These calculated values have been blurred a little, so none is exact.

The approximate r2SCAN+rVV10 value of the unrelaxed work of separation W$_{sep}$ for the aluminum(100)–1L-Bi$_2$Se$_3$ interface is about 0.80 J m-2.
The approximate DFT-r2SCAN functional places the unrelaxed work of separation for a-Al$_2$O$_3$ covered by largely disordered V$_3$Sr, with 7 O/nm² at the interface (remark: a learned potential made the glass) at about 2.2 J m-2.
The value we adopt for the approximate DFT-r2SCAN unrelaxed work of separation of a-SiO$_2$ covered by Os$_3$W (remark: a learned potential made the glass) is about 0.7 J m-2.
With approximate DFT-r2SCAN, the unrelaxed work of separation for a-ZrO$_2$ covered by crystalline Tc$_3$Ta, with 7 O/nm² at the interface (remark: a learned potential made the glass) is 2.51 J m-2.
The predicted unrelaxed work of separation for a-HfO$_2$ covered by crystalline Hf$_3$ZrN$_4$, with 4.5 O/nm² at the interface (remark: a learned potential made the glass), using approximate DFT-r2SCAN, is 5.56 J m-2.
Approximate r2SCAN+rVV10 | the molybdenum disilicide (110)–1L-α-In$_2$Se$_3$ (tetrahedral indium down) interface (remark: the sheet didn't stay whole) | unrelaxed work of separation W$_{sep}$ | 1.87 J m-2
Within approximate r2SCAN+rVV10, the unrelaxed work of separation W$_{sep}$ for monolayer WS2 on IrO2(110) comes to about 0.43 J m-2.
The approximate DFT-r2SCAN value of the unrelaxed work of separation for crystalline Ti3Ru on amorphous HfO2 with 4.5 O/nm² between them (remark: a learned potential made the glass) is about 3.77 J m-2.
Checked the approximate r2SCAN+rVV10 unrelaxed work of separation W$_{sep}$ for the tungsten(110)–1L-HfS$_2$ interface (remark: the sheet didn't stay whole) and got 2.46 J m-2.
With exchange and correlation described by approximate r2SCAN+rVV10, the unrelaxed work of separation W$_{sep}$ for the rhodium(100)–1L-phosphorene interface (remark: the sheet didn't stay whole) is 5.81 J m-2.
For a-HfO$_2$ covered by largely disordered CaNb (remark: a learned potential made the glass), approximate DFT-r2SCAN gives the unrelaxed work of separation as about 3.55 J m-2.
When a-ZrO$_2$ covered by crystalline Al$_3$Ag (remark: a learned potential made the glass) is treated with approximate DFT-r2SCAN, the unrelaxed work of separation is 2.2 J m-2.
The approximate DFT-r2SCAN result for the unrelaxed work of separation of a-HfO$_2$ covered by InTi (remark: a learned potential made the glass) is 1.39 J m-2.
